Values estimated by a neural network

Cu2CdSiSe2S2 (Fmm2), interstitial Na, in the growth that favours it most by ML-r2SCAN with HSE06 band edges (remark: further charges may be stable) => midgap formation energy 1.7 eV
MnRu7Pt56 (P4/mmm) by ML-PBEsol + spin-orbit coupling => electrical resistivity at 300 K 27 micro-ohm cm
Sn₂MnF₆ (P4₂/mnm) by ML-r2SCAN+U and HSE06 => ε_inf 2.8
amorphous 76.3TiO₂·20.6BaO·3.1P₂O₅ by ML-r2SCAN with HSE06's shift (remark: a learned potential made the glass; this method failed a lab check) => predicted Tauc optical gap 4.2 eV
Ba3Si21C4 (R3m), (11-20) surface by ML-r2SCAN => E_vac − E_F 4.0 eV
SrPrInS₄ (Pnma) by ML-r2SCAN => direction-averaged phonon thermal conductivity of the isotopically pure crystal at 300 K from the Boltzmann transport equation with r2SCAN 2.0 W/m-K
aluminum tantalate (AlTaO₄) (C2/c), chromium replacing aluminum by ML-r2SCAN with HSE06 band edges (remark: further charges may be stable) => ε(+1/0) − E_v 2.4 eV
Ba₂AuZn₃ (Cm) by ML-r2SCAN => electrical resistivity at 300 K 74 micro-ohm cm
amorphous Ti67Nb21La9Cu3 oxide by ML-r2SCAN with HSE06's shift (remark: a learned potential made the glass; this method failed a lab check) => predicted Tauc optical gap 4.0 eV
CaCrF5 (C2/c) by ML-r2SCAN+U => ε_inf 2.2
RbLiBe₂Ga₂Se₆(110) slab (P1̄) by ML-r2SCAN => surface energy γ 0.3 J/m^2
Zr₂Sc₇TeS₁₇ (P3m1) by ML-r2SCAN+D4 => compression modulus 43 GPa
stack with P oxide between amorphous SiO₂ and amorphous HfO₂ at a coverage of 3.6×10¹⁴ cations/cm² by ML-r2SCAN (remark: a learned potential made the glass; this method failed a lab check; the HfO2 is largely crystalline) => ΔVt -0.48 V
YSi₂(101̄0) (P6/mmm) on a Sc₂O₂S(0001) (P6₃/mmc) substrate by ML-r2SCAN+rVV10 with HSE06 band edges (remark: this method failed a lab check) => electron injection barrier 0.9 eV
amorphous (TiO₂)₀.₅₁(SiO₂)₀.₄₉ by an ML model of a learned potential => ρ_mass 3.0 g cm⁻³
a-Ti₀.₈Ta₀.₂O₂.₁/4H-SiC by ML-r2SCAN with hybrid band edges (remark: a learned potential made the glass; this method failed a lab check) => CBO (insulator relative to the semiconductor) -0.3 eV